Approximate values from a learned model (not calculations):

With ML-DFT-r2SCAN, we obtain for KTmAgO2 (space group P3, No. 143) a formation energy of -2.29 eV/atom.

Calculations on Mg2Zr4Ga6Te3C12 (space group P-62m) with ML-DFT-PBEsol yield a formation energy of -0.30 eV/atom.

Calculations on Pd2HfAl (space group Fm-3m, No. 225) with ML-DFT-r2SCAN yield a formation energy of -0.84 eV/atom.

Calculations on La10Ag5Bi2Au3O30 (space group Cc, No. 9) with ML-DFT-r2SCAN yield a formation energy of -2.09 eV/atom.

With ML-r2SCAN+U, we obtain for Gd14MoO24 (space group P-1, No. 2) a formation energy of -3.62 eV/atom.

With ML-HSE06+D3, we obtain for LiBSe2 (space group I-42d, No. 122) a formation energy of -0.63 eV/atom.

Calculations on SrLaTiTaO4N2 (space group P1, No. 1) with ML-r2SCAN+U yield a formation energy of -2.91 eV/atom.

Calculations on Sr23Si8XeO40 (space group P4, No. 75) with ML-r2SCANh yield a formation energy of -3.14 eV/atom.

Calculations on HfRu3Co4 (space group Pmmm, No. 47) with ML-DFT-r2SCAN yield a formation energy of 0.01 eV/atom.

Calculations on C6H5NS4 (space group P21/c, No. 14) with ML-r2SCAN+rVV10 yield a formation energy of 0.09 eV/atom.

With ML-r2SCAN+U, we obtain for Ni3Sb2Ir2C2O16 (space group P-1, No. 2) a formation energy of -1.26 eV/atom.

Calculations on Ca2CoGeSeS4 (space group Pnma, No. 62) with ML-r2SCAN+rVV10 yield a formation energy of -1.29 eV/atom.